Machine-learning estimates, not calculations

CdCl2(0001) on Sm2O2S(01-11) | ML-predicted r2SCAN+rVV10 | work of separation: 0.34 J/m²
TmTl(111) on tetragonal GeO2(101) | ML-predicted r2SCAN+rVV10 (remark: this method failed a lab check: work of separation) | work of separation: 3.06 J/m²
P-62m Pd2Ge(11-21) on I4/mcm TiSb2(112) | ML-predicted r2SCAN+rVV10 | work of separation: 1.98 J/m²
NbP(001) on PrMg2(111) | ML-predicted r2SCAN+rVV10 | work of separation: 2.96 J/m²
TaC(100) on Ca4P2O(001) | ML-predicted r2SCAN+rVV10 (remark: this method failed a lab check: work of separation) | work of separation: 0.85 J/m²
ZnGa2S4(100) on rhombohedral Ga2O3(01-12) | ML-predicted r2SCAN+rVV10 | work of separation: 0.38 J/m²
TmTl(111) on trigonal La2O3(0001) | ML-predicted r2SCAN+rVV10 (remark: this method failed a lab check: work of separation) | work of separation: 1.44 J/m²
VN(100) on NiO(100) | ML-predicted r2SCAN+rVV10 (remark: this method failed a lab check: work of separation) | work of separation: 2.88 J/m²
Fe(111) on Rb2TeCl6(111) | ML-predicted r2SCAN+rVV10 (remark: this method failed a lab check: work of separation) | work of separation: 0.99 J/m²
cubic ZnS(110) on Rb2PtS2(001) | ML-predicted r2SCAN+rVV10 | work of separation: 0.33 J/m²
PtSb(10-11) on MgS(100) | ML-predicted r2SCAN+rVV10 (remark: this method failed a lab check: work of separation) | work of separation: 0.77 J/m²
Ca(001) on MoSi-ended Mo3Si(001) (A15 structure) | ML-predicted r2SCAN+rVV10 (remark: this method has passed no lab check, and failed one on pairs that react) | work of separation: 2.23 J/m²
Sr2B2O5(001) on LaTaO4(100) | ML-predicted r2SCAN+rVV10 | work of separation: 1.86 J/m²
Ce(001) on TaC(110) (rock salt structure) | ML-predicted r2SCAN+rVV10 (remark: this method has passed no lab check, and failed one on pairs that react) | work of separation: 4.5 J/m²
Os(0001) on YRh2(110) | ML-predicted r2SCAN+rVV10 | work of separation: 4.06 J/m²
Pm-3m HoTl(100) on Fm-3m YB12(100) | ML-predicted r2SCAN+rVV10 | work of separation: 3.6 J/m²